Li2ZnSe2 [P3m1] was studied in ML-r²SCAN+rVV10 and r²SCAN, where its largest clamped film e31f equals 0.43 C/m².
Within ML-r²SCAN, BaPd(SO3)2 [C2/c, No. 15] is found to have a refractive index of 1.79.
Within ML-r²SCAN, Ba5PbBi2 [Cmcm, No. 63] is found to have a reflectance (650 nm) of 38.0 %.
Within ML-r²SCAN, CaIr5Pd6 [Immm, No. 71] is found to have a plasmonic quality −ε1/ε2 at 633 nm of 0.66.
Ba4Al9Zn3As3O [P-4m2] was studied in ML-r²SCAN, where its interband ε2 (1.25 eV) equals 17.6.
Within ML-r²SCAN+rVV10, P4/mmm FePd(100) on Fd-3m C(110), fit 3 is found to have a shortest distance across of 2.01 Å.
Within ML-r²SCAN, Sc4ZrC2Sb [P-6m2] is found to have a least unscreened plasma energy over polarisations of 0.70 eV.
Fr3IO5 [Cmcm, No. 63] was studied in ML-r²SCAN shifted to the HSE06 gap, where its refractive index at 589 nm (along c) equals 1.80.